Estimates, from a fitted model

# ML-estimated formation energy [eV atom⁻¹]; ML-estimated Debye temperature [K]; ML-estimated atomic volume Ω [Å³]; ML-estimated total thermal conductivity [W/mK]; ML-estimated melting point [K]
InOs, 0.17 260 17.49 21 1800
MnCu2O3, -1.20 360 10.73 4.8 1400
Cu2Ir, 0.05 350 12.65 71 1500
DyAlSO6, -2.87 520 11.35 3.6 1500
ErV5S7, -1.32 390 16.43 2.8 1900
Fe2PHS5, -0.48 280 18.59 2.5 970
Na2Zn3Se4, -0.99 230 23.0 1.4 1300
TbBSe3, -1.18 240 22.2 1.5 1300